Estimated by a model fitted to DFT

{"formula": "bcc Cr(100) grown on chalcopyrite CuAlTe2(110)", "xc": "ML-estimated r2SCAN+rVV10", "remark": "this method failed a lab check: work of separation", "interfacial work of separation [J m⁻²]": 1.63}